Surrogate-model predictions

Task: estimate the ML-estimated r²SCAN+rVV10 result for Im-3m Ta(111) on R3m InSe(0001) (remark: this method failed a lab check: work of separation).
Answer: work of separation 2.05 J/m^2

Task: estimate the ML-estimated r²SCAN+rVV10 result for C2/m CoGe(100) on Pm-3n V3Si(100).
Answer: work of separation 3.95 J/m^2

Task: estimate the ML-estimated r²SCAN+rVV10 result for Fd-3m Si(111) on P4/nmm BiOBr(001).
Answer: work of separation 0.43 J/m^2

Q: What does ML-estimated r²SCAN+rVV10 give for cubic Ge(100) grown on orthorhombic SrZrO$_3$(001)?
A: The work of separation is 1.21 J/m^2.